Cs2I6K3Rb [C2/m] by ML-r²SCAN+rVV10 => estimated VBM–CBM gap 4.4 eV
1L-GaS supported on Ru(10-10) by ML-r²SCAN+rVV10 with HSE06 band edges (remark: this method failed a lab check) => n-type barrier height 0.9 eV